These calculated values have been blurred a little, so none is exact

Crystal	Space group	System	Method	Remark	Result
monoclinic ZrO2	P21/c	C on O's site next to Hf on Zr's site	approximate HSE06	-	position of the +3/+1 level above the VBM 2.95 eV
HfSiO4	I41/amd	complex of Al on the Si sublattice and Al on the Si sublattice at nearest-neighbour separation	approximate HSE06	-	energy released by the reaction Al_Si(-1) + Al_Si(-1) → Al_Si–Al_Si(-2) -0.32 eV
alpha-quartz SiO2	P3221	Cu interstitial next to S on the O sublattice	approximate HSE06	S_O–Cu_i(+2) is lower with its parts further apart	transition level for +2/+1 relative to the VBM 1.22 eV
wurtzite AlN	P63mc	B_Al-Si_Al pair	approximate HSE06	-	transition level above valence band (0/-1) 5.18 eV
4H-SiC	P63mc	O on C's site next to interstitial O	approximate HSE06	-	pair binding energy for a Fermi level at mid-gap 3.65 eV
silicon	-	Cu_i interstitial beside a Zn atom occupying a Si site	approximate HSE06	-	equilibrium binding energy at mid-gap 1.15 eV
quartz-type GeO2	-	Ge vacancy beside a Si_Ge substitution	approximate HSE06	the host may rearrange around Si_Ge–v_Ge(-2); Si_Ge–v_Ge(-4) may not be converged; Si_Ge–v_Ge can rearrange into a lower defect	-2/-4 ionization level above the VBM 4.78 eV
germanium	-	S_Ge substitution next to interstitial F	approximate HSE06	-	binding energy for E_F pinned at mid-gap 1.01 eV
θ-Al2O3	-	complex of Hf on the Al site and a missing Al atom	approximate HSE06	-	depth of the +1/0 level below the CBM 5.91 eV
HfZrO4	Pc	La_Zr-N_O complex, an ordered alloy	approximate HSE06	-	charge-neutral pair binding energy 1.29 eV
wurtzite GaN	P63mc	P_N-N_i pair	approximate HSE06	-	pair binding energy at total charge +1 0.23 eV
monoclinic HfO2	-	Ta on the Hf sublattice and Sn on the Hf sublattice side by side	approximate HSE06	-	binding energy with pair and constituents neutral 0.49 eV
2H-WS2	-	Mo-on-W substitution with the H_i defect as its nearest neighbour	approximate HSE06	-	E_B (neutral) -0.23 eV
tetragonal SrTiO3	I4/mcm	interstitial H atom directly beside the Mg-on-Ti substitution	approximate HSE06	sensitive to the host's soft mode; the perfect host can distort, which the reference lacks	charge-conserving binding energy for Mg_Ti(-2) + H_i(+1) → Mg_Ti–H_i(-1) 0.61 eV
2H-WSe2	-	nearest-neighbor pair of a V_W vacancy and a Cl atom occupying a Se site	approximate HSE06	Cl_Se–v_W(-3) may not be converged; at or just beyond a band edge in HSE06	-2/-3 level, VBM-referenced 1.69 eV
ZnO	P63mc	Mn migration by the interstitial mechanism, wurtzite, charge +2, unpaired electrons: 5	approximate r2SCAN	-	migration enthalpy (in all three dimensions) 0.57 eV
diamond (C)	-	B substituting for C next to Si on the C site	approximate HSE06	-	transition level above valence band (+1/0) 0.22 eV
bixbyite In2O3	-	complex of a C_O substitution and F replacing an O atom	approximate HSE06	the host may rearrange around C_O–F_O(+5); C_O–F_O(+5) may not be converged; C_O(+6) may not be converged	equilibrium binding energy at mid-gap -1.27 eV
cuprite Cu2O	-	Zn-on-Cu substitution next to Cl on the O sublattice	approximate HSE06	-	fixed-charge binding energy (q = +1) 0.64 eV
β-Ga2O3	-	S replacing an O atom next to Zn replacing a Ga atom	approximate HSE06	S_O–Zn_Ga(+5) can rearrange into a lower defect; S_O–Zn_Ga(+5) has rearranged away from the named sites; S_O–Zn_Ga(+5) may not be converged; the host may rearrange around S_O–Zn_Ga(+5); S_O(+4) may not be converged; the host may rearrange around S_O(+4)	binding energy when E_F lies at the host's own trapped hole's level 3.64 eV
hexagonal La2O3	P-3m1	C atom occupying an O site	approximate HSE06	-	transition level above valence band (0/-1) 3.35 eV
wurtzite BeO	-	O vacancy and one Li atom in place of a host Be atom side by side	approximate HSE06	Li_Be–v_O(-3) is lower with its parts further apart; some electrons of Li_Be–v_O(-4) may be the host's own; Li_Be–v_O(-4) has rearranged away from the named sites; Li_Be–v_O(-4) may not be converged	thermodynamic charge transition level (-3/-4) from the valence band 9.42 eV
beta-Si3N4	-	B occupying one Si site adjacent to the P_Si substitutional defect	approximate HSE06	some electrons of B_Si–P_Si(-4) may be the host's own; B_Si–P_Si(-4) may not be converged; some electrons of P_Si(-3) may be the host's own	binding energy (positive if they attract) (B_Si(-1) + P_Si(-3) → B_Si–P_Si(-4)) -1.64 eV
ZrSiO4	I41/amd	C_O–V_O complex carrying total charge 0, zircon-type	approximate r2SCAN	In r2SCAN a form with the empty site further from the guest, or the host further rearranged, lies up to 0.8 eV below the lowest compact form	kinetic barrier to long-range diffusion (along [1 0 0]) 1.67 eV